Na3YSi2O7 (P63) by ML-r2SCAN, of the electrons alone, at long wavelengths → refractive index n 1.61
tetragonal ordered Zn0.5Hg0.5AuI4Cl (I-42m, tetragonal) by ML-r2SCAN and r2SCAN+rVV10 → refractive index n 2.6
Hg3AsO4 (P21/c) by ML-r2SCAN and HSE06 → refractive index n 2.2
orthorhombic Sr2ZnAlO4F (Fmmm, orthorhombic) by ML-DFT (r2SCAN) → refractive index n 1.8
rhombohedral Ba2BiTaSe6 (R-3, rhombohedral) by ML-hybrid DFT (HSE06) → refractive index n 3.4
tetragonal AmAlTeO6 (P4_2nm, tetragonal) by ML-DFT (r2SCAN) → refractive index n 2.1
orthorhombic Al(NH3)F3 (Aem2, orthorhombic) by ML-hybrid DFT (HSE06) → refractive index n 1.42
orthorhombic NaYHgSe3 (Cmcm, orthorhombic) by ML-r2SCAN and r2SCAN+rVV10 → refractive index n 2.6
monoclinic Cd(HSO4)2 (P2_1/c, monoclinic) by ML-hybrid DFT (HSE06) → refractive index n 1.56
monoclinic Ca3Hf16Si2N26 (C2, monoclinic) by ML-DFT (r2SCAN) → refractive index n 2.7
GaAsF6 (R-3) by ML-r2SCAN+U and HSE06 → refractive index n 1.54
tetragonal Ca2Mg2FeH10Ir (P4/nmm, tetragonal) by ML-hybrid DFT (HSE06) → refractive index n 2.2
rhombohedral PuB2O5 (R-3, rhombohedral) by ML-r2SCAN, of the electrons alone, at long wavelengths → refractive index n 1.9
monoclinic SnC2S3O3 (Pc, monoclinic) by ML-DFT (r2SCAN) → refractive index n 2.0
triclinic CsAu(IO3)4 (P1, triclinic) by ML-hybrid DFT (HSE06) → refractive index n 1.9
monoclinic AgCdAlS3 (Cm, monoclinic) by ML-hybrid DFT (HSE06) → refractive index n 2.2
NASICON-type CsZr2(PO4)3 by ML-hybrid DFT (HSE06) → refractive index n 1.7
monoclinic BaAl2TeO6 (C2/c, monoclinic) by ML-DFT (r2SCAN) → refractive index n 1.8
trigonal InVSbF6 (P3, trigonal) by ML-hybrid DFT (HSE06) → refractive index n 1.7
trigonal Mg2Ga2S5 (P-3m1, trigonal) by ML-r2SCAN and r2SCAN+rVV10 → refractive index n 2.3
monoclinic YCo(BO3)2 (P2/c, monoclinic) by ML-hybrid DFT (HSE06) → refractive index n 2.0
triclinic K2RbY3W6O24 (P-1, triclinic) by ML-hybrid DFT (HSE06) → refractive index n 1.9
monoclinic Zr(CO3)2 (P2_1/c, monoclinic) by ML-hybrid DFT (HSE06) → refractive index n 1.7
orthorhombic Rb3La2(GaO3)3 (Amm2, orthorhombic) by ML-DFT (r2SCAN) → refractive index n 1.8
RbFe4F13 (P21/m) by ML-HSE06, on the structure from r2SCAN+U, of the electrons alone, at long wavelengths → refractive index n 1.56
monoclinic ordered GeTe0.5Se3.5 (P2_1/c, monoclinic) by ML-hybrid DFT (HSE06) → refractive index n 2.7
Li3GeF7 (Cm) by ML-DFT (r2SCAN) → refractive index n 1.40
orthorhombic LaScO3 (Pnma, orthorhombic) by ML-hybrid DFT (HSE06) → refractive index n 2.1
Ba3TeO2 (P-3m1) by ML-r2SCAN and r2SCAN+rVV10 → refractive index n 2.2
orthorhombic Sr6Ag2GeCl4O20 (Ima2, orthorhombic) by ML-hybrid DFT (HSE06) → refractive index n 1.7
orthorhombic ScGa2OF7 (Imm2, orthorhombic) by ML-hybrid DFT (HSE06) → refractive index n 1.50
rhombohedral TaNbSbIrO10 (R32, rhombohedral) by ML-hybrid DFT (HSE06) → refractive index n 2.5